All values below are estimates from a machine-learned model of what the named method would give, not calculations or measurements. Some random noise has been added.

Entry for Sn substituting for Si in the interfacial region of Pd/Si(111) (remark: an idealized interface): surrogate r2SCAN meta-GGA interface segregation energy = -1.0 eV.
Next is S at a site normally held by Se and an adsorbed Pt atom side by side in 1L MoSe2, where surrogate HSE06 hybrid DFT puts the binding energy (neutral pair relative to its separate neutral parts, positive if bound) at about 0.7 eV.
Evaluating the interface segregation energy for LuSi on SiGe(100) with one N atom in place of a host Si atom at the interface (remark: an idealized interface) with surrogate r2SCAN meta-GGA gives -1.6 eV.
With the surrogate HSE06 hybrid DFT functional, the interstitial-to-cluster binding energy for the Cu_i defect bound to the Sb3V cluster in silicon (Si) (remark: all defects neutral) works out to 2.7 eV.
Turning to the CuAu(101)/B-terminated NbB2(0001) interface with C at an areal density of 12.0 nm^-2 (remark: not checked against measurements), the surrogate r2SCAN meta-GGA relaxed work of separation (impurity left on the energetically preferred surface) amounts to 0.56 J/m2.
Going by surrogate HSE06 hybrid DFT, the pair binding energy for neutral pair from neutral constituents (> 0 is attractive) for Li on Sn's site next to interstitial Ta in alpha-SnO (P4/nmm) should be 1.4 eV.
The short answer is that the surrogate r2SCAN+rVV10 separation energy per unit area (after relaxation, impurity kept on the side that minimizes the energy) for Ta2C(0001) coated with Cr(110), with Ti at 10.9 atoms per nm² at the boundary (remark: this method has passed no lab check, and failed one on pairs that react) is about 4.3 J/m2.
For the segregation energy per dopant atom for a substitutional Te atom at the interface that Si(110) forms with Ta5B6 (remark: an idealized interface), the surrogate r2SCAN meta-GGA value is -2.2 eV.
The short answer is that the surrogate r2SCAN meta-GGA bulk-to-interface transfer energy (dopant energy at the best interface site minus that in the semiconductor) for a-Ga0.9Al0.1O1.5 on Si(100) with the O_i defect at the interface (remark: an idealized interface; a learned potential made the glass) is -1.6 eV.
With exchange and correlation described by surrogate HSE06 hybrid DFT, the association energy (> 0 is attractive) for neutral defects for the (Au_Ge + Pt_Ge) complex in zinc-blende Si₀.₅Ge₀.₅ (alloy with ordered site occupancy) is 1.0 eV.
For the work of separation after relaxation of a film of Pt(001) on LiNbO3(11-20) with O impurities at 9.8e14 cm⁻² at the interface (remark: this method failed a lab check: a work of adhesion's change between two substrates), surrogate r2SCAN+rVV10 yields 1.01 J/m2.
Next is F on Si's site next to Hf on Si's site in zinc-blende SiGe (F-43m, an ordered alloy), where surrogate HSE06 hybrid DFT puts the E_bind (neutral pair from neutral constituents, positive means attraction) at 1.48 eV.
The binding energy Eb for neutral pair from neutral constituents (positive if bound) for the C-Na pair (C_i–Na_Ge) in zincblende SiGe (F-43m, No. 216, ordered alloy), according to surrogate HSE06 hybrid DFT, is 3.4 eV.
[surrogate r2SCAN meta-GGA] The interface segregation energy for the Hf_i defect at the junction of ScGa and SiGe(110) (remark: an idealized interface) is about -2.7 eV.
